NiAl (111) [Pm-3m]/Ba5Sb4 (201) [Cmce] contact / ML-r2SCAN+rVV10 with HSE06 band edges (remark: this method failed a lab check) / n-type Schottky barrier height: 0.24 eV
PtSe2 (0001) [P-3m1]/BaO (100) [Fm-3m] contact, fit 2 / ML-r2SCAN+rVV10 with HSE06 band edges (remark: this method failed a lab check) / n-type Schottky barrier height: 2.58 eV
TiW (110) [Fd-3m] [bcc (110)]/Si (110) [Fd-3m] contact / ML-r2SCAN+rVV10 with HSE06 band edges (remark: this method failed a lab check) / n-type Schottky barrier height: 0.43 eV
RuAl (110) [Pm-3m]/ZnPdF6 (01-12) [R-3] contact / ML-r2SCAN+rVV10 with HSE06 band edges (remark: this method failed a lab check) / n-type Schottky barrier height: 0.67 eV
Im-3m Fe(111) on P63mc AlN(0001)A, fit 2 / ML-r2SCAN+rVV10 with HSE06 band edges (remark: this method failed a lab check) / n-type Schottky barrier height: 2.81 eV
Bi3Se4 (0001) [R-3m]/AlP (110) [F-43m] contact / ML-r2SCAN+rVV10 with HSE06 band edges (remark: this method failed a lab check) / n-type Schottky barrier height: 0.89 eV
LaZn5 (10-10) [P6/mmm]/YScO3 (001) [Pnma] contact / ML-r2SCAN+rVV10 with HSE06 band edges (remark: this method failed a lab check) / n-type Schottky barrier height: 2.57 eV
Mo (100) [Im-3m]/CuBS2 (101) [I-42d] contact / ML-r2SCAN+rVV10 with HSE06 band edges (remark: this method failed a lab check) / n-type Schottky barrier height: 1.44 eV
I41/amd Sn(110) on P-4m2 InGaAs2(100) [zincblende (110)] / ML-r2SCAN+rVV10 with HSE06 band edges (remark: this method failed a lab check) / n-type Schottky barrier height: 0.16 eV
ZrPtGe (101) [Pnma]/GeO2 (110) [P4_2/mnm] contact / ML-r2SCAN+rVV10 with HSE06 band edges (remark: this method failed a lab check) / n-type Schottky barrier height: 0.20 eV
Cr2AlC (0001) [P6_3/mmc]/Sb2O5 (101) [P2_12_12_1] contact / ML-r2SCAN+rVV10 with HSE06 band edges (remark: this method failed a lab check) / n-type Schottky barrier height: -0.29 eV
I4/m Ti5Se4(110) on P42/mnm MgH2(100) / ML-r2SCAN+rVV10 with HSE06 band edges (remark: this method failed a lab check) / n-type Schottky barrier height: 1.31 eV